1. melt-quenched amorphous Te90Ge6Ga4: ML-r2SCAN+rVV10 (remark: a learned potential made the glass) volumetric mass density 5.61 g/cm^3
2. melt-quenched amorphous HfO2-SiO2-Ta2O5 (molar ratio 57.1:33:9.9): ML-r2SCAN with HSE06's shift (remark: a learned potential made the glass; this method failed a lab check) estimated Tauc optical gap 5.19 eV
3. Ti(0001) [P63/mmc]/LiO(11-20) [P63/mmc], coincidence cell 3: ML-r2SCAN+rVV10 with HSE06 band edges (remark: this method failed a lab check) Schottky barrier height for electrons 1.22 eV
4. melt-quenched amorphous SrO-TiO2-Nb2O5 (molar ratio 55.3:38.3:6.4): ML-DFT-r2SCAN (remark: a learned potential made the glass) static dielectric constant ε_0 15.9
5. Ba2MgTi16SiO35 [P-1]: ML-r2SCAN+U estimated bandgap energy 0.63 eV
6. NbB on ZnS(001): ML-r2SCAN with HSE06 band edges (remark: this method failed a lab check) Schottky barrier height for electrons 1.12 eV
7. melt-quenched amorphous S80Ge12As8: an ML model of a learned potential volumetric mass density 2.32 g/cm^3
8. melt-quenched amorphous As30Si70: ML-r2SCAN+rVV10 (remark: a learned potential made the glass) formation energy per atom 0.09 eV/atom
9. Ni(B) alloy at 650 K: ML-DFT-r2SCAN ΔG_seg (bulk → GB) -1.61 eV
10. amorphous Ge52Si5S43: ML-r2SCAN+D3 (remark: a learned potential made the glass) formation energy per atom -0.15 eV/atom
11. Li4RhH5 [I4/m], hydrogen–rhodium anti-site defect pair, charge: 0: ML-r2SCAN+rVV10 energy cost of swapping two nearby atoms 1.89 eV
12. Pr2Zr2O7 (praseodymium zirconate) [Fd-3m]: ML-r2SCANh ε_inf 4.21